Neural-network predictions

crystal, space group, case, theory, remark, result
Ir2 La4 Te1 (0001) surface, R-3m, -, an ML model of the study of adsorption in HSE06 (starting from r²SCAN+rVV10's structures), -, adsorption energy of HCOO by HSE06 -2.90 eV
Be1 Hg2 Te3, Cmc21, mercury-site lithium, ML-r²SCAN+rVV10 with HSE06 band edges, further charges may be stable, transition level above valence band (0/-1) 0.00 eV
"β-Al1.5In0.25Ga0.25O3/β-LuInTe3, pseudomorphic on β-In0.25Ga1.75O3(001)", -, -, an ML model of a dielectric-dependent hybrid with spin–orbit coupling, this method failed a lab check, electron barrier from the first layer into the second -0.80 eV
Ga1 In1 La1 Zn6, P4/mmm, -, "ML-r²SCAN+rVV10, from the Fermi surface", -, mean plasma frequency 5.29 eV
Ce1 Cl1 O4 P1, C2/m, -, ML-r2SCAN, -, bulk modulus 85 GPa
In0.0625Al0.9375P/GaAs0.1875P0.8125 on GaP(001), -, -, ML-HSE06 with spin–orbit coupling, this method failed a lab check, electron barrier from the first layer into the second 0.58 eV
NaI·H2O, Pmma, -, ML-r2SCAN, -, electronic permittivity 2.76
Na2Dy5Ti2Ga3O17, P2/c, -, ML-r2SCAN, -, mean lattice thermal conductivity with one isotope of each element at 300 K by the Boltzmann equation in r2SCAN 2.77 W/(m K)
Co1 F6 Mn1 Zn1, P-31c, -, ML-r²SCAN+U, -, shear modulus 33.5 GPa
amorphous lanthanum hafnium titanium aluminum oxide (La0.38Hf0.3Ti0.18Al0.14O1.74), -, -, ML-r2SCAN, a learned potential made the glass, static dielectric constant 20.8
Dy6 S4 Tl1, C2/m, -, ML-r2SCAN, -, plasma frequency 2.52 eV
Cr3Ga/InGaP2(110) metal-semiconductor junction, -, -, ML-r2SCAN, -, interface energy 1.42 J/m²
"β-Ga2O3/β-(AlxGa1−x)2O3 (x = 0.75), pseudomorphic on β-Al0.5In0.25Ga1.25O3(010)", -, -, an ML model of a dielectric-dependent hybrid with spin–orbit coupling, this method failed a lab check, electron barrier from the first layer into the second 1.44 eV
B1 Li1 P2 Rb2, C2/m, -, ML-r²SCAN+rVV10, -, hole mass 1.48 m_e
a-Ca0.7Ga0.3O0.99N0.11/4H-SiC, -, -, ML-r²SCAN with hybrid band edges, a learned potential made the glass; this method failed a lab check, electron barrier -0.71 eV
Dy3Ni2B2N3, I4/mmm, (100) surface, ML-r2SCAN, -, surface energy 1.81 J/m²